Estimated by a model fitted to DFT

Ba on Zn's site next to W on In's site in crystalline InGaZnO4, with Ga and Zn ordered in rows was studied in estimated HSE06 (remark: shallow levels aren't counted), where its +2/+1 ionization level above the VBM equals 2.62 eV.

A K atom occupying an Al site paired with Se replacing an O atom in alpha-Al2O3 (space group R-3c) was studied in estimated HSE06 (remark: shallow levels aren't counted), where its +4/+3 thermodynamic level (from VBM) equals 0.23 eV.

A complex of a La atom occupying a Si site and an extra, interstitial Fe atom in 3C-SiC was studied in ML-estimated HSE06 (remark: shallow levels aren't counted), where its thermodynamic charge transition level (+1/0) from the valence band equals 1.16 eV.

Within ML-HSE06, Mg at a site normally held by Al and W on the Al sublattice on neighbouring sites in wurtzite AlN (remark: shallow levels aren't counted) is found to have a +1/0 ionization level above the VBM of 2.98 eV.

An extra Fe atom between lattice sites and one Sn atom in place of a host C atom on neighbouring sites in C (space group Fd-3m) was studied in ML-predicted HSE06 (remark: shallow levels aren't counted), where its ε(+1/0) − E_V equals 3.58 eV.

Within estimated HSE06, the Li interstitial adjacent to Nb on the Hf sublattice in monoclinic HfO2 (remark: shallow levels aren't counted) is found to have a position of the +2/+1 level above the VBM of 3.48 eV.

A single N vacancy directly beside a vacancy left by a missing N atom in hexagonal GaN was studied in surrogate HSE06 (remark: shallow levels aren't counted), where its thermodynamic charge transition level (+2/+1) from the valence band equals 2.4 eV.

Within surrogate HSE06, the Zr-on-Y substitution as a nearest neighbour of Mn substituting for Y in cubic Y2O3 (space group Ia-3) (remark: shallow levels aren't counted) is found to have a thermodynamic +2/+1 level above the valence band of 1.51 eV.

The nearest-neighbour pair of the Ge vacancy and substitutional Sn on the Si site in SiGe, ordered as zinc blende (the real alloy is random) was studied in ML-estimated HSE06 (remark: shallow levels aren't counted), where its ε(-1/-2) referenced to the valence band edge equals 0.71 eV.

Substitutional S on the N site directly beside a single Re atom replacing B in zinc-blende BN was studied in surrogate HSE06 (remark: shallow levels aren't counted), where its 0/-1 level relative to the VBM equals 5.41 eV.

Within ML-HSE06, a Zn_Zr substitution beside gallium on the zirconium site in baddeleyite (ZrO2) (remark: shallow levels aren't counted) is found to have a position of the 0/-1 level above the VBM of 1 eV.

Substitutional C on the La sublattice next to F in place of one O atom in hexagonal La2O3 was studied in ML-estimated HSE06 (remark: shallow levels aren't counted), where its transition level above valence band (+3/+2) equals 0.53 eV.

Within ML-estimated HSE06, Mo on In's site next to Ta on In's site in bixbyite In2O3 (space group Ia-3) (remark: shallow levels aren't counted) is found to have a thermodynamic charge transition level (+4/+3) from the valence band of 1.65 eV.

Within surrogate HSE06, a silicon vacancy paired with interstitial sodium in α-quartz SiO2 (space group P3221) (remark: shallow levels aren't counted) is found to have a transition level above valence band (-1/-2) of 4.41 eV.

A single Ag atom replacing Zn directly beside F at an interstitial site in wurtzite ZnO was studied in surrogate HSE06 (remark: shallow levels aren't counted), where its energy of the 0/-1 transition above the valence band top equals 0.8 eV.

A nearest-neighbor pair of an O vacancy and a Na_Si substitution in sinoite (Si2N2O) was studied in ML-predicted HSE06 (remark: shallow levels aren't counted), where its transition level above valence band (-2/-3) equals 4.35 eV.